Estimates from a network trained on simulations for possibly hypothetical materials.

formula & method & remark & result \\
\hline
a-Ge–Si–Se (48 at.% Ge, 7 at.% Si and 45 at.% Se) & ML-r2SCAN+D3 & a learned potential made the glass & estimated bandgap energy with band tails omitted 1.41 eV \\
amorphous Al65Sr24V11 oxide & ML-r²SCAN & a learned potential made the glass & estimated bandgap with tail states 3.32 eV \\
amorphous Ge30Se49S21 & ML-r2SCAN+D3 & a learned potential made the glass & estimated bandgap energy with band tails omitted 1.88 eV \\
a-Al-Si-O-N (cation ratio Al:Si = 75:25, N/(N+O) = 0.4) & ML-r²SCAN & a learned potential made the glass & estimated bandgap with tail states 3.15 eV \\